Every entry in this file is a machine-learned estimate of what the listed functional would return, not a calculated or measured result. Some random noise has been added.

ML-predicted r²SCAN+rVV10 puts the relaxed work of separation (cost per unit area of detaching the film, with the impurity on the more favourable face) for Li(110)/α-silicon nitride-structured Si<sub>3</sub>N<sub>4</sub>(0001) with 8.7e14 atoms/cm² of Cl between film and substrate (remark: this method failed its lab check) at about 1.6 J/m^2.
The ML-predicted r2SCAN data give the segregation energy (best interface site versus semiconductor bulk, negative values favour pile-up) for the C interstitial at the interface between LaGe and Si(110) (remark: an idealized interface) as about -2.7 eV.
Entry for an interface holding 11.3 atoms/nm² of F between Pd(001) and baddeleyite-structured ZrO<sub>2</sub>(-111) (remark: this method failed a lab check: a work of adhesion's change between two substrates): ML-predicted r²SCAN+rVV10 relaxed separation work = 1.7 J/m^2.
What does ML-predicted HSE06 give for the binding energy Eb (positive means attraction) for neutral defects of a defect pair of interstitial Co and interstitial Au in Ge? 1.2 eV.
The ML-predicted r²SCAN+rVV10 functional places the film-substrate work of separation (including relaxation, with the impurity remaining on the surface where it is more stable) for the Au(111)/PdSi(111) interface with Cl at 6.0 atoms per nm² (remark: this method has passed no lab check, and failed one on pairs that react) at about 0.5 J/m^2.
